A fitted model's guesses for materials that may not exist.

ML-HSE06 gives CaCr2(P2O7)2 (P1) an estimated smallest valence-to-conduction band separation at the same k-point of 4.56 eV.

ML-r²SCAN+rVV10 predicts that C12H9NO3 (P21/c) has an estimated smallest valence-to-conduction band separation at the same k-point of 2.22 eV.

ML-r²SCAN gives Bi2F3O3 (R-3) an estimated smallest valence-to-conduction band separation at the same k-point of 0.83 eV.

ML-r²SCAN gives As3NaZn4 (P4/mmm) an estimated smallest valence-to-conduction band separation at the same k-point of 0.42 eV.

ML-r²SCAN+rVV10 gives Zr4H8Se16O2 (P-1) an estimated smallest valence-to-conduction band separation at the same k-point of 1.47 eV.

ML-HSE06 gives AgCu2S4Ta (P-42m) an estimated smallest valence-to-conduction band separation at the same k-point of 3.28 eV.

ML-r²SCAN+rVV10 gives LaNaSe2 (R-3m) an estimated smallest valence-to-conduction band separation at the same k-point of 2.91 eV.

ML-r²SCAN+rVV10 gives Ca3K2S4 (P2/c) an estimated smallest valence-to-conduction band separation at the same k-point of 3.36 eV.

ML-r²SCAN+rVV10 predicts that LuSbS (P213) has an estimated smallest valence-to-conduction band separation at the same k-point of 1.13 eV.

ML-HSE06 predicts that Fe2CuI8 (C2/m) has an estimated smallest valence-to-conduction band separation at the same k-point of 1.35 eV.

ML-r²SCAN+rVV10 predicts that Ag3AsF30V2Xe6 (I4/mcm) has an estimated smallest valence-to-conduction band separation at the same k-point of 1.00 eV.

ML-HSE06 predicts that Ba2Ge (Pnma) has an estimated smallest valence-to-conduction band separation at the same k-point of 0.27 eV.